Estimated by a model fitted to DFT

| formula | symmetry | case | method | remark | result |
|---|---|---|---|---|---|
| 4H-SiC | - | nearest-neighbor B_{C}–Na_{Si} pair | ML-HSE | shallow levels aren't counted | trap level E_t − E_v (0/−) 1.29 eV |
| zinc-blende AlAs | F-43m, no. 216 | nearest-neighbor In_{Al}–C_{i} pair | ML-HSE | shallow levels aren't counted | trap level E_t − E_v (−/2−) 1.66 eV |
| monoclinic ZrO2 | - | nearest-neighbor V_{O}–V_{Zr} pair | ML-estimated HSE | shallow levels aren't counted | trap level E_t − E_v (0/2−) 1.61 eV |
| alpha-Al2O3 | R-3c, no. 167 | nearest-neighbor Se_{O}–H_{i} pair | ML-HSE | shallow levels aren't counted | trap level E_t − E_v (+/−) 5.65 eV |
| monoclinic HfO2 | P21/c, no. 14 | nearest-neighbor P_{Hf}–Y_{Hf} pair | ML-HSE | shallow levels aren't counted | trap level E_t − E_v (+/0) 0.58 eV |
| wurtzite AlN | - | nearest-neighbor Si_{N}–Sn_{Al} pair | ML-HSE | shallow levels aren't counted | trap level E_t − E_v (0/2−) 5 eV |
| β-Ga2O3 | - | nearest-neighbor Ti_{Ga}–Mn_{i} pair | surrogate HSE | shallow levels aren't counted | trap level E_t − E_v (3+/2+) 2.16 eV |
| c-Si | - | nearest-neighbor Te_{Si}–Mn_{i} pair | ML-estimated HSE | shallow levels aren't counted | trap level E_t − E_v (2+/+) 0.3 eV |
| C | Fd-3m, no. 227 | nearest-neighbor As_{C}–Bi_{C} pair | ML-estimated HSE | shallow levels aren't counted | trap level E_t − E_v (+/0) 1.95 eV |
| zinc-blende GaP | F-43m | F on P's site next to Mn on Ga's site | estimated HSE | shallow levels aren't counted | trap level E_t − E_v (+/0) 1.05 eV |
| quartz (SiO2) | P3221, no. 154 | nearest-neighbor Ca_{Si}–P_{Si} pair | ML-predicted HSE | shallow levels aren't counted | trap level E_t − E_v (2+/+) 0.51 eV |
| HfZrO4 | Pc, no. 7 | nearest-neighbor Cu_{Zr}–Ta_{Hf} pair, compositionally ordered alloy | surrogate HSE | shallow levels aren't counted | trap level E_t − E_v (−/2−) 2.88 eV |